Machine-learning estimates, not calculations

GeO2 (P42/mnm), Mo migration by the interstitial mechanism, rutile, charge +4
functional: estimated HSE
migration barrier: 1.85 eV

Ga2O3 (C2/m), Si migration by the interstitial mechanism, β-phase, charge 0
functional: surrogate r²SCAN
migration barrier: 0.5 eV

Y2O3 (Ia-3), Cl migration by the interstitial mechanism, bixbyite, charge -1
functional: surrogate r²SCAN
migration barrier: 1.62 eV

wurtzite beryllium oxide (P63mc), diffusion of interstitial copper, q=+2
functional: ML-estimated r²SCAN
migration barrier: 0.93 eV

zinc-blende boron arsenide (F-43m), diffusion of interstitial platinum, q=0
functional: ML-estimated r²SCAN
migration barrier: 1.3 eV

corundum aluminum oxide (R-3c), diffusion of interstitial manganese, q=0
functional: ML-r²SCAN
migration barrier: 2.38 eV

HfO2 (P21/c), N migration by the interstitial mechanism, monoclinic, charge +3
functional: surrogate HSE
migration barrier: 1.96 eV

orthorhombic nickel monosilicide (Pnma), diffusion of silicon-site yttrium via silicon vacancies
functional: ML-predicted r²SCAN
migration barrier: 2.15 eV

hcp ruthenium (P63/mmc), diffusion of ruthenium-site sulfur via ruthenium vacancies
functional: estimated r²SCAN
migration barrier: 1.77 eV

Ir (Fm-3m), Re migration by the vacancy mechanism, fcc, on Ir's site, paired with a vacancy of Ir
functional: ML-predicted r²SCAN
migration barrier: 2.6 eV

diamond-cubic germanium (Fd-3m), diffusion of germanium-site tellurium via germanium vacancies, q=-1
functional: ML-estimated r²SCAN
migration barrier: 1.15 eV

C (Fd-3m), As migration by the interstitial mechanism, diamond-cubic, charge 0
functional: ML-estimated HSE
migration barrier: 4.22 eV

SnO (P4/nmm), C migration by the vacancy mechanism, tetragonal, on O's site, paired with a vacancy of O, charge -2
functional: estimated HSE
migration barrier: 2.09 eV

zinc-blende indium phosphide (F-43m), diffusion of interstitial rhenium, q=+2
functional: ML-estimated HSE
migration barrier: 1.38 eV

4H-silicon carbide (P63mc), diffusion of interstitial iron, q=+3
functional: ML-estimated r²SCAN
migration barrier: 2.78 eV

YOF (R-3m), P migration by the vacancy mechanism, rhombohedral, on Y's site, paired with a vacancy of Y, charge -1
functional: ML-estimated r²SCAN
migration barrier: 3.25 eV

anatase titanium dioxide (I41/amd), diffusion of interstitial tungsten, q=+2
functional: ML-estimated r²SCAN
migration barrier: 1.76 eV

GaN (P63mc), P migration by the interstitial mechanism, wurtzite, charge +1
functional: ML-HSE
migration barrier: 1.33 eV

zinc-blende aluminum arsenide (F-43m), diffusion of interstitial vanadium, q=+1
functional: surrogate HSE
migration barrier: 1.15 eV

CdTe (F-43m), N migration by the interstitial mechanism, zinc-blende, charge -1
functional: ML-estimated HSE
migration barrier: 1.05 eV

fluorite-type calcium fluoride (Fm-3m), diffusion of fluorine-site nitrogen via fluorine vacancies, q=-1
functional: estimated r²SCAN
migration barrier: 1.42 eV

AlN (P63mc), Sb migration by the interstitial mechanism, wurtzite, charge 0
functional: ML-estimated r²SCAN
migration barrier: 1.36 eV

garnet YAG (Ia-3d), diffusion of oxygen-site selenium via oxygen vacancies, q=0
functional: surrogate r²SCAN
migration barrier: 3.7 eV

zinc-blende gallium arsenide (F-43m), diffusion of interstitial hafnium, q=+1
functional: surrogate r²SCAN
migration barrier: 1.97 eV

diamond-cubic silicon (Fd-3m), diffusion of interstitial antimony, q=-1
functional: estimated r²SCAN
migration barrier: 0.83 eV

HfSiO4 (I41/amd), Ag migration by the interstitial mechanism, zircon-type, charge +2
functional: surrogate r²SCAN
migration barrier: 0.31 eV

In2O3 (Ia-3), W migration by the vacancy mechanism, bixbyite, on In's site, paired with a vacancy of In, charge 0
functional: surrogate r²SCAN
migration barrier: 3.47 eV

ZrSiO4 (I41/amd), C migration by the interstitial mechanism, zircon-type, charge -2
functional: surrogate HSE
migration barrier: 1.36 eV

GaP (F-43m), Si migration by the interstitial mechanism, zinc-blende, charge +2
functional: surrogate HSE
migration barrier: 1.24 eV

C54 titanium disilicide (Fddd), diffusion of silicon-site aluminum via silicon vacancies
functional: ML-estimated r²SCAN
migration barrier: 1.04 eV

ordered crystalline IGZO (P2/m), diffusion of interstitial manganese, q=+1
functional: estimated r²SCAN
migration barrier: 0.51 eV

monoclinic zirconium dioxide (P21/c), diffusion of interstitial chromium, q=0
functional: ML-r²SCAN
migration barrier: 2.39 eV